Formula  Space group  Theory  Remark  Result
monoclinic Zr$_4$O$_{11}$H$_6$  No. 5  ML-r²SCAN+U  without LO-TO splitting  top zone-centre optical mode 3775 cm^-1
amorphous SiO2/HfO2 with an oxide layer of 75% Ra and 25% Dy  -  ML-DFT (r2SCAN)  a learned potential made the glass; this method failed a lab check; the HfO2 is largely crystalline  ΔVt -0.944 V